Surrogate-model predictions

crystal; method; remark; interfacial work of separation [J/m2]
CsAgO(100) grown on FeAs2(010); surrogate r²SCAN+rVV10; -; 0.8
FeSn(10-10) grown on HgF2(111); surrogate r²SCAN+rVV10; this method failed a lab check: work of separation; 2.55
MnAl(201) grown on PrCuS2(001); surrogate r²SCAN+rVV10; this method failed a lab check: work of separation; 1.71
PtSi(101) grown on Cu2SiSe3(010); surrogate r²SCAN+rVV10; this method failed a lab check: work of separation; 1.37
trigonal La2O3(0001) grown on MgGeO3(11-1); surrogate r²SCAN+rVV10; -; 1.36
Ce2N2Se(01-11) grown on TlInSe2(110); surrogate r²SCAN+rVV10; -; 0.69
TaN(11-20) (P-6m2) grown on ThRh3(100); surrogate r²SCAN+rVV10; -; 4.27
Ta2C(0001) grown on Pr2O2S(0001); surrogate r²SCAN+rVV10; this method failed a lab check: work of separation; 2.05